Estimated by a model fitted to DFT

[ML-estimated r2SCAN+rVV10] P21/m Nb2Se3(10-1) on Pnma CoB(110): work of separation = 1.6 J/m²
[ML-estimated r2SCAN+rVV10] film of Co2Al9(001) (P21/c) on LiTl(110) (Pm-3m): work of separation = 1.7 J/m²
[ML-estimated r2SCAN+rVV10] film of Zr3Al3C5(0001) (P63/mmc) on V2AlC(0001) (P63/mmc): work of separation = 3.3 J/m²
[ML-estimated r2SCAN+rVV10] film of NaCl(100) (Fm-3m) on LiC(101) (Immm): work of separation = 0.4 J/m²
[ML-estimated r2SCAN+rVV10] film of WP2(010) (Cmc21) on TiO2(110) (P42/mnm) (remark: this method failed a lab check: work of separation): work of separation = 0.5 J/m²
[ML-estimated r2SCAN+rVV10] film of Pd3Sn(111) (Pm-3m) on CaSe(100) (Fm-3m) (remark: this method failed a lab check: work of separation): work of separation = 1 J/m²
[ML-estimated r2SCAN+rVV10] film of TmIn3(110) (Pm-3m) on LiO(11-20) (P63/mmc) (remark: this method failed a lab check: work of separation): work of separation = 3.2 J/m²
[ML-estimated r2SCAN+rVV10] film of Nb3Au(111) (Pm-3n) on Au(111) (Fm-3m): work of separation = 3.5 J/m²
[ML-estimated r2SCAN+rVV10] Cmcm Hf3AlN(001) on P63/mmc Sc2O2S(0001) (remark: this method failed a lab check: work of separation): work of separation = 1.8 J/m²
[ML-estimated r2SCAN+rVV10] film of TiO2(101) (I41/amd) on PbTi3O7(100) (P21/m): work of separation = 1.2 J/m²
[ML-estimated r2SCAN+rVV10] film of Co(110) (Fm-3m) on SrY2O4(100) (Pnma) (remark: this method failed a lab check: work of separation): work of separation = 1.1 J/m²
[ML-estimated r2SCAN+rVV10] film of TiSb2(110) (I4/mcm) on DyH2(111) (Fm-3m): work of separation = 1.6 J/m²